Machine-learning estimates, not calculations

formula & symmetry & system & functional & result \\
\hline
BN & F-43m & N monovacancy paired with a Re dopant on a B site & surrogate HSE06 & association energy (p-type limit, E$_{F}$ = E$_{v}$, positive = bound) -1.23 eV \\
HfSiO4 & I41/amd & vanadium migration by the interstitial mechanism, zircon-type, charge +5 & ML-predicted r²SCAN & migration barrier 1.13 eV \\